Read every value below as a machine-learned estimate of what the stated method would give, not as a calculation or measurement. Some random noise has been added.

The value we adopt for the surrogate r2SCAN separation energy per unit area (after relaxation, impurity kept on the side that minimizes the energy) of the interface between Cu(001) and WC-ended W2C(110) (ζ-Fe2N structure) containing 3.8e14 F atoms per square centimetre (remark: not checked against measurements) is 1.62 J/m².
The surrogate HSE06 value of the pair stabilization energy (energy saved by combining two neutral defects into a neutral complex) for the first-neighbour pair formed by an extra Mo atom between lattice sites and an extra F atom between lattice sites in germanium is 1.1 eV.
In surrogate r2SCAN, the segregation energy (negative when the best interface site is more stable than a site inside the semiconductor) associated with NiSi (MnP type) on Ge(110) with substitutional S on the Ge site at the interface (remark: an idealized interface) is -2.54 eV.
In the surrogate r2SCAN+rVV10 description of a film of RuAl(110) on orthorhombic perovskite-type YAlO3(100) with C at a dose of 2.6e14 cm^-2 at the interface (remark: this method failed a lab check: a work of adhesion's change between two substrates), the relaxed work of separation (impurity left on the energetically preferred surface) is 1.53 J/m².
In surrogate r2SCAN, the relaxed separation energy per unit area associated with Bi(0001) bonded to rock salt-type VC(001) with Zr at a coverage of 1/3 ML in between (remark: not checked against measurements) is 0.6 J/m2.
The table lists the surrogate r2SCAN+rVV10 impurity-modified work of separation for NiAl(110) bonded to Si-ended 312 MAX-type Ti3SiC2(0001) with Al at a coverage of 0.12 ML in between (remark: this method has passed no lab check, and failed one on pairs that react) as 3.1 J/m2.
Turning to the TiAl(101)/β-YF3-type YF3(010) junction incorporating Mn at an areal density of 9.9 nm^-2 (remark: this method failed a lab check: a work of adhesion's change between two substrates), the surrogate r2SCAN+rVV10 relaxed separation work (lower of the values for leaving the impurity on the film or on the substrate) amounts to 0.56 J/m2.
The surrogate HSE06 value of the defect-pair binding energy for the 1NN complex of substitutional Pt on the Si site with Cr at an interstitial site in silicon (remark: all defects neutral) is 1.84 eV.
The short answer is that the surrogate HSE06 binding energy (separated minus paired, all defects neutral) for Br at a site normally held by Si with one Mn atom in an interstitial position as its nearest neighbour in Si (Fd-3m) is 1.92 eV.
Surrogate HSE06 predicts the binding energy (neutral pair relative to its separate neutral parts, positive if bound) for one Si atom in place of a host W atom and a single F interstitial on neighbouring sites in WS2 (P63/mmc) to be about 1.5 eV.
Note that the surrogate HSE06 neutral complex binding energy for the F interstitial in the first coordination shell of one Bi atom in place of a host Ti atom in anatase TiO2 is 3.4 eV.
Within the surrogate r2SCAN approximation, the best-site segregation energy (interface minus semiconductor interior) for a single In atom replacing Si at the junction of TiSi and SiGe(001) (remark: an idealized interface) takes the value -1.20 eV.
For the Er (hcp)/SiGe(001) interface with substitutional Be on the Si site (remark: an idealized interface), surrogate r2SCAN gives the bulk-to-interface transfer energy (dopant energy at the best interface site minus that in the semiconductor) as about -1.03 eV.
Within the surrogate HSE06 approximation, the binding energy (neutral pair relative to its separate neutral parts, positive if bound) for the first-neighbour pair formed by P on the Se sublattice and one Si atom in place of a host Se atom in monolayer MoSe2 takes the value 0.5 eV.
In the case of a single Be atom replacing Ti and one Na atom in an interstitial position side by side in anatase TiO2 (remark: all defects neutral), the binding energy from surrogate HSE06 is 3.72 eV.
The surrogate HSE06 prediction for the association energy (energy released on pairing, with all species neutral) of N occupying one O site directly beside Br occupying one O site in Hf0.5Zr0.5O2 in hafnia's polar orthorhombic form, with Hf and Zr in alternate (001) planes is 3.85 eV.
The pairing energy (isolated neutral defects minus neutral pair, positive if bound) obtained with surrogate HSE06 for one W atom in place of a host Ge atom with a single Co interstitial as its nearest neighbour in germanium is 1.8 eV.
For the segregation energy per dopant atom of an interface between Sb and Si(001) containing Zn on a host lattice site (remark: an idealized interface), surrogate r2SCAN yields -1.4 eV.
